Surrogate-model predictions for materials that may not exist (not first-principles results).

ML-DFT (r2SCAN) run on VNi3 on Ge(111) finished: specific interface energy γi = 0.59 J/m^2
ML-DFT (r2SCAN) run on InAlAs2(001) with a NiAl overlayer finished: specific interface energy γi = 1.30 J/m^2
ML-DFT (r2SCAN) run on InAs(110) with an Yb3Si5 overlayer finished: specific interface energy γi = 0.21 J/m^2
ML-DFT (r2SCAN) run on diamond(110) with a VSb2 overlayer finished: specific interface energy γi = 3.88 J/m^2